Estimated by a model fitted to DFT

{"compound": "β-Ga2O3", "space_group": "C2/m", "system": "interstitial Li next to interstitial O", "method": "ML-HSE06", "binding energy (Liᵢ¹⁺ + Oᵢ¹⁺ ⇌ (Liᵢ-Oᵢ)²⁺, energy released on pairing) [eV]": -0.18}
{"compound": "monoclinic HfO₂", "space_group": "P2₁/c, No. 14", "system": "defect pair of a substitutional Ti impurity at the Hf site and a substitutional Mn impurity at the Hf site", "method": "ML-estimated HSE06", "binding energy (Fermi level at the host's own trapped hole's level, energy released on pairing) [eV]": -0.04}